Estimates, from a fitted model

Regarding BaBiSe, its ML-estimated band gap is 0.27 eV.
Regarding Ba2YClO3, its ML-estimated melting temperature is 2038 K.
Regarding LiNbN2, its ML-estimated formation enthalpy is -1.22 eV/atom.
Regarding rhombohedral indium trichloride (R-3), its ML-estimated stiffness coefficient C12 is 7.2 gigapascals.
Regarding ScAu0.8Pt0.2Ge, its ML-estimated room-temperature resistivity is 59 μΩ cm.
Regarding tetragonal Sm2MnGe2O7 (P-421m), its ML-estimated volume per atom is 13.75 Å³/atom.
Regarding TbNi4Ge, its ML-estimated Debye temperature is 359 K.
Regarding Nb2Ni4Mo2Se11S2, its ML-estimated band gap is 0.44 eV.
Regarding LiRb2AlF6, its ML-estimated volume per atom is 13.88 Å³/atom.
Regarding Sr4NdB3O10, its ML-estimated coefficient of thermal conductivity is 2.16 W/(m K).
Regarding Na0.9Cs0.1Cl, its ML-estimated band gap is 8.3 eV.
Regarding La3PtSb5, its ML-estimated Debye temperature is 241 K.
Regarding Cu1.74Li0.26ZnSnS4, its ML-estimated band gap is 1.6 eV.
Regarding Ta0.5Hf0.7N0.5O1.3, its ML-estimated volume per atom is 11.80 Å³/atom.
Regarding In41Ru8 (R-3), its ML-estimated coefficient of thermal conductivity is 9.2 W/(m K).
Regarding Ir0.5684Pd0.0116Rh0.36Se2, its ML-estimated Debye temperature is 257 K.